Rough figures, taken from calculations and perturbed at random

| Crystal | Space group | Case | Theory | Remark | Result |
|---|---|---|---|---|---|
| w-AlN | - | vacancy on the Al site paired with a V_N vacancy | approximate HSE06 | v_Al can rearrange into a lower defect | binding energy of the complex formed via v_Al(+1) + v_N(+2) → v_Al–v_N(+3) 2.88 eV |
| alpha-Al2O3 | - | F_O-Hf_Al complex | approximate HSE06 | some electrons of F_O–Hf_Al(-3) may be the host's own; some electrons of Hf_Al(-2) may be the host's own | defect-pair binding energy for F_O(-1) + Hf_Al(-2) → F_O–Hf_Al(-3) 2.77 eV |
| 3C-SiC | - | vacant C site as a nearest neighbour of P at a site normally held by Si | approximate HSE06 | - | binding energy (positive if they attract) (P_Si(+1) + v_C(0) + e⁻ → P_Si–v_C(0)) 1.21 eV |
| monoclinic HfO2 | - | nearest-neighbor pair of Nb substituting for Hf and Al in place of one Hf atom | approximate HSE06 | - | +1/0 thermodynamic level (from VBM) 0.95 eV |
| wurtzite GaN | P63mc | C on N's site next to interstitial Ga | approximate HSE06 | - | binding energy of the +2 complex 2.34 eV |